ML estimates.

Au2O3 (Pccn), interstitial O; ML-HSE06 (remark: further charges may be stable); transition level ε(0/−) measured from the VBM: 2.1 eV
Pb7Sb2F20 (C2/m); ML-r²SCAN+rVV10; electron effective mass: 1.4 mₑ
Mg2C (Fm-3m), B substitutional on C; ML-HSE06 (remark: further charges may be stable); transition level ε(+/0) measured from the VBM: 0.3 eV
Y3Al2B3CO (Fm-3m), (110) surface; ML-r2SCAN; surface energy σ: 1.6 J/m²
P3m1 CuScS2(11-20) on I4/mmm Ba4Sb2O(001); ML-r²SCAN+rVV10 (remark: this method failed a lab check); interfacial work of separation: 0.7 J/m²
Al host with O solute at T = 550 K; ML-r2SCAN; intergranular segregation free energy: -0.3 eV
bcc Mo, isolated Cu impurity; ML-r2SCAN; heat of solution with respect to the pure elemental solute: 1.1 eV
WSi2(101)/YCuS2(100); ML-r²SCAN+rVV10 with HSE06 band edges (remark: this method failed a lab check); Schottky barrier Φn: 0.9 eV
Ca3Y6Sb4As2 (I41/a), (110) face; ML-r²SCAN+rVV10; work function Φ: 3.0 eV
Sc5Ge3(10-10)/BaSi2O5(100); ML-r²SCAN+rVV10 with HSE06 band edges (remark: this method failed a lab check); Schottky barrier Φn: 0.5 eV
bcc Ta, isolated Ti impurity; ML-r2SCAN; heat of solution with respect to the pure elemental solute: 0.3 eV
K2GaAlSe4 (I-4), Al–Ga antisite pair, charge: 0; ML-r²SCAN+rVV10; energy required to interchange two atoms on nearby lattice sites: 0.0 eV